Output of a DFT surrogate (not calculations).

At the ML model of the study of adsorption in HSE06 (starting from r2SCAN+rVV10's structures) level, a BiAs3S6(11-1) slab in P21/m shows a ΔE_ads(CO) at the HSE06 level of -0.03 eV.

According to an ML model of the study of adsorption in HSE06+D4 (starting from r2SCAN+rVV10's structures), the (150) surface of RbFe2Te3 in Cmcm has a S adsorption energy (HSE06+D4) of 0.10 eV.

At the ML-RPBE level, a ZrSiGe(010) slab in Cmcm shows a DFT (RPBE) adsorption energy for H* of 0.03 eV.

At the ML model of the study of adsorption in HSE06 (starting from r2SCAN+rVV10's structures) level, a UK2GeO6(112) slab in P42/m shows an adsorption energy E_ads of S at the HSE06 level of 0.70 eV.

At the ML-RPBE level, the (01-12) surface of Ni3Ga3Zn in R3m shows a CO adsorption energy (RPBE) of -1.30 eV.

At the ML-RPBE level, an Er3Fe2Ge2Ga(010) slab in Cmcm shows a DFT (RPBE) adsorption energy for N* of -0.95 eV.

According to ML-RPBE, the (110) surface of Y6Ge5As4Pd5 in Fm-3m has a DFT (RPBE) adsorption energy for H* of -0.52 eV.

At the ML-RPBE level, a NbFe3B2(001) slab in P-1 shows a CH3 adsorption energy (RPBE) of 0.13 eV.

At the ML model of the study of adsorption in HSE06 (starting from r2SCAN+rVV10's structures) level, a Pd6LaOS8(001) slab in P4/nmm shows an adsorption energy E_ads of H at the HSE06 level of -0.44 eV.

At the ML model of the study of adsorption in HSE06+D4 (starting from r2SCAN's structures) level, the (110) surface of LaMg2B8SbO18 in P-1 shows an energy of adsorption of OH from the D4-corrected HSE06 hybrid functional of 1.64 eV.

According to an ML model of the study of adsorption in HSE06 (starting from r2SCAN's structures), a Mg3Si5As6(213) slab in Amm2 has an adsorption energy E_ads of O at the HSE06 level of -0.91 eV.

At the ML-RPBE level, the (111) surface of Y2Ni3InO11 in Pn-3 shows a DFT (RPBE) adsorption energy for O* of 2.60 eV.

According to an ML model of the study of adsorption in HSE06+D4 (starting from r2SCAN+rVV10's structures), the (0001) surface of Te3InGa2 in P6/mmm has an energy of adsorption of CO from the D4-corrected HSE06 hybrid functional of -0.07 eV.

At the ML model of the study of adsorption in HSE06+D4 (starting from r2SCAN+rVV10's structures) level, a Sr2SbN3(11-2) slab in C2/m shows a S adsorption energy (HSE06+D4) of -1.41 eV.

According to ML-RPBE, the (100) surface of OsSb2O7 in P21/c has a DFT (RPBE) adsorption energy for N* of 2.44 eV.

At the ML model of the study of adsorption in HSE06+D4 (starting from r2SCAN's structures) level, a ZnMgGe(112) slab in Pnma shows an energy of adsorption of H2O from the D4-corrected HSE06 hybrid functional of -0.81 eV.